Output of a DFT surrogate for known or invented materials.

[ML-r²SCAN+U shifted to the HSE06 gap] SrBe2PbF8 (C2/m): direct absorption at 589 nm = 0 per μm